Estimates from a network trained on simulations for possibly hypothetical materials (not first-principles results):

## Bi2Cs in Fd-3m
ML-r2SCAN+rVV10 results
lateral contraction ratio ν: 0.33

## Ti2NiAs4 in C2/m
ML-r2SCAN meta-GGA results
lateral contraction ratio ν: 0.26

## Zr3Sc2BeP6Pd2N4 in C2/m
ML-r2SCAN meta-GGA results
lateral contraction ratio ν: 0.29

## MnNi3Te4 in P3m1
ML-r2SCAN meta-GGA results
lateral contraction ratio ν: 0.29

## InZn2AsO6 in C2/c
ML-r2SCAN meta-GGA results
lateral contraction ratio ν: 0.34

## ZnRh4Hf2Mg in R-3m
ML-r2SCAN meta-GGA results
lateral contraction ratio ν: 0.31

## Al8Au4CaSi in P4mm
ML-r2SCAN meta-GGA results
lateral contraction ratio ν: 0.31

## CaPt2SnGe in P4/nmm
ML-r2SCAN meta-GGA results
lateral contraction ratio ν: 0.41

## Sn4CoSc2 in Amm2
ML-r2SCAN meta-GGA results
lateral contraction ratio ν: 0.32

## WPd14Co4Ti12Mg7 in P4/mmm
ML-r2SCAN meta-GGA results
lateral contraction ratio ν: 0.33

## Ru4Ta3Mg in Pmmm
ML-r2SCAN meta-GGA results
lateral contraction ratio ν: 0.29

## Ta3Mg4LiO12 in P-1
ML-r2SCAN meta-GGA results
lateral contraction ratio ν: 0.26

## In3PdCa in I4mm
ML-r2SCAN meta-GGA results
lateral contraction ratio ν: 0.37

## InCu2Dy2 in P4/mbm
ML-r2SCAN meta-GGA results
lateral contraction ratio ν: 0.32

## YHgBPSeS in P21
ML-r2SCAN meta-GGA results
lateral contraction ratio ν: 0.29

## MnAu2Cu in I-4m2
ML-r2SCAN meta-GGA results
lateral contraction ratio ν: 0.39

## NiYbSi4 in Cmcm
ML-r2SCAN meta-GGA results
lateral contraction ratio ν: 0.24

## Ir6V2Ti in P-1
ML-r2SCAN meta-GGA results
lateral contraction ratio ν: 0.29

## Ir4WIn5 in P4/mmm
ML-r2SCAN meta-GGA results
lateral contraction ratio ν: 0.33

## Ti2NiCo2CuAl2 in P-4m2
ML-r2SCAN meta-GGA results
lateral contraction ratio ν: 0.25

## Y4TiIn3 in I4/mmm
ML-r2SCAN meta-GGA results
lateral contraction ratio ν: 0.28

## AlAu3Ba2 in P63/mmc
ML-r2SCAN meta-GGA results
lateral contraction ratio ν: 0.36

## PdMgGd2O6 in P21/c
ML-r2SCAN meta-GGA results
lateral contraction ratio ν: 0.29

## Hg2Mn6N in Fm-3m
ML-r2SCAN meta-GGA results
lateral contraction ratio ν: 0.26

## ordered Mg0.5Zn0.5Cu2 in F-43m
ML-r2SCAN meta-GGA results
lateral contraction ratio ν: 0.36

## LaInF6 in R-3
ML-r2SCAN meta-GGA results
lateral contraction ratio ν: 0.15

## InCuZr in Cmcm
ML-r2SCAN meta-GGA results
lateral contraction ratio ν: 0.30

## GaCr2V in Ama2
ML-r2SCAN meta-GGA results
lateral contraction ratio ν: 0.17

## AgHgGaS3 in Cm
ML-r2SCAN meta-GGA results
lateral contraction ratio ν: 0.37

## WFe2Ge in Fm-3m
ML-r2SCAN meta-GGA results
lateral contraction ratio ν: 0.32

## GaZnY3 in Cmcm
ML-r2SCAN meta-GGA results
lateral contraction ratio ν: 0.24

## Ga2SrAl3 in P4/mmm
ML-r2SCAN meta-GGA results
lateral contraction ratio ν: 0.26